ML-DFT-r2SCAN predicts that amorphous Mo-W-Zn alloy (24 at.% W and 9 at.% Zn, balance Mo) (remark: a learned potential made the glass) has a density of 11.99 g cm⁻³.
ML-DFT-r2SCAN predicts that Bi3ScTi3S12 in No. 7 has an average electron effective mass of 1.63 m_0.
ML-DFT-HSE06 predicts that I on S's site in LiCoS2 in P-3m1 (remark: further charges may be stable) has a (+/0) level relative to the valence band maximum of 1.65 eV.
ML-r2SCAN+rVV10 gives the (121) surface of ScNi3B2 in Imma a γ_surf of 2.50 J m-2.
ML-DFT-r2SCAN gives CsPd2As2 in No. 63 a shear modulus of 15.1 GPa.
ML-r2SCAN with HSE06 band edges predicts that silver on the lanthanum site in LaAgSe2 in No. 19 (in the growth that favours it most) (remark: further charges may be stable) has a defect formation enthalpy with the Fermi energy at midgap of 0.25 eV.
ML-r2SCAN with HSE06 band edges gives TaAl3 on CdS(0001) (remark: this method failed a lab check) a Schottky barrier Φn of -0.16 eV.
ML-DFT-r2SCAN predicts that the a-SiO2/largely disordered Pt interface (remark: a learned potential made the glass) has a rigid work of separation of 0.43 J m-2.
ML-r2SCAN+rVV10 predicts that LiPtSn in No. 194 has a ΔHf of -0.63 eV/atom.
ML-r2SCAN+rVV10 predicts that a-Mg24.2Si18.3O51.2N6.3 (remark: a learned potential made the glass) has an energy of formation of -2.77 eV/atom.
ML-DFT-r2SCAN predicts that Mg2B24C in No. 118 has a bulk elastic modulus of 217 GPa.
ML-HSE06 + spin-orbit coupling gives Sn/In0.125Al0.875As0.125P0.875 on GaAs(110) (remark: this method failed a lab check) a CBO (In0.125Al0.875As0.125P0.875 relative to Sn) of 0.21 eV.